# Approximate values from a learned model for materials that may not exist (not calculations)

Calculations on monoclinic Nb4Sn2GeSb2O21 in P21 with ML-r2SCAN yield a bulk modulus K of 168 GPa.
With ML-r2SCAN+U, we obtain for rhombohedral Gd4Ti3O12 in R-3 a bulk modulus K of 179 GPa.
With ML-LDA, we obtain for CaPt in Pm-3m a bulk modulus K of 94 GPa.
Calculations on orthorhombic Rb6Ni5F16 in Cmce with ML-r2SCAN yield a bulk modulus K of 48.5 GPa.
Calculations on trigonal Ca2S3I2Br2 in P-3m1 with ML-r2SCAN+D4 yield a bulk modulus K of 14.5 GPa.
Calculations on triclinic YVSeS3 in P-1 with ML-r2SCAN+rVV10 yield a bulk modulus K of 21.2 GPa.
With ML-r2SCAN, we obtain for hexagonal ordered Mo0.5W1.5N3 in P63/mcm a bulk modulus K of 277 GPa.
With ML-r2SCAN, we obtain for Ti2GeO6 in P42/mnm a bulk modulus K of 244 GPa.
With ML-r2SCAN, we obtain for tetragonal Fe10Pt6C in I41/amd a bulk modulus K of 203 GPa.
Calculations on triclinic Si12H13CdCl2N5 in P-1 with ML-r2SCAN+rVV10 yield a bulk modulus K of 17.4 GPa.
With ML-r2SCAN, we obtain for monoclinic Sc3TaTc2 in Cm a bulk modulus K of 118 GPa.
Calculations on orthorhombic SrHfSiSn4Ir2 in Pmmn with ML-r2SCAN yield a bulk modulus K of 98 GPa.